| Formula | Symmetry | Functional | Result |
|---|---|---|---|
| CUBICON-type NNa3O9P3V | - | ML-r2SCAN+U+rVV10 | hole effective mass 16 m_e |
| Br2Cl5MoNaNp | C2 | ML-r2SCAN+rVV10 | hole effective mass 15 m_e |
| CrO16P3Ti12 | Cmcm | ML-r2SCAN+U | hole effective mass 6 m_e |
| C5H13BrHf2O2S | P2_1/m | ML-r2SCAN+rVV10 | hole effective mass 5 m_e |
| AsO3Se4Sr6 | C2/c | ML-r2SCAN+rVV10 | hole effective mass 4 m_e |
| HfLu4O8 | Cmc2_1 | ML-r2SCAN+U | hole effective mass 4 m_e |
| Cs3VTe2Se2 | Fmm2 | ML-r2SCAN+rVV10 | hole effective mass 1.3 m_e |
| Ag3TaTe4 | P-43m | ML-DFT (r2SCAN) | hole effective mass 0.6 m_e |
| Co2H2O3 | R-3 | ML-r2SCAN+rVV10 | hole effective mass 8 m_e |
| CuRhAsO4·H2O | Pna2_1 | ML-DFT (r2SCAN) | hole effective mass 7 m_e |
| C16H16Br2GaNO3 | P-1 | ML-r2SCAN+rVV10 | hole effective mass 9 m_e |
| C15H6CuN7S | Pmn2_1 | ML-r2SCAN+rVV10 | hole effective mass 3.0 m_e |
| Cl6LiOs | C2/m | ML-r2SCAN+rVV10 | hole effective mass 2.7 m_e |
| K2NpS6Sb2 | C2/m | ML-r2SCAN+rVV10 | hole effective mass 1.3 m_e |
| PaRb2S6Y2 | C2/m | ML-HSE06 with spin-orbit coupling where it matters, averaged at 300 K, over all directions | average effective mass of holes with the HSE06 hybrid functional 37 m_e |
| GaInSSe2 | Cmc2_1 | ML-DFT (r2SCAN) | hole effective mass 0.9 m_e |
| Cd2Cl3I | C2/m | ML-r2SCAN+rVV10 | hole effective mass 1.7 m_e |
| Ag6PSbSe8 | Cc | ML-DFT (r2SCAN) | hole effective mass 1.5 m_e |
| MgNiO4Zr | Pnma | ML-r2SCAN+U | hole effective mass 4 m_e |
| Cs3H9Ir2 | R-3c | ML-DFT (r2SCAN) | hole effective mass 26 m_e |
| As6Cd3Cs6K2Rb4 | R3m | ML-r2SCAN+rVV10 | hole effective mass 3.0 m_e |
| O7P2Ta | Pa-3 | ML-DFT (r2SCAN) | hole effective mass 5 m_e |
| CoCs2F7Ga | Imma | ML-r2SCAN+U | hole effective mass 30 m_e |
| CdCl5MgRb | P2_12_12 | ML-r2SCAN+rVV10 | hole effective mass 6 m_e |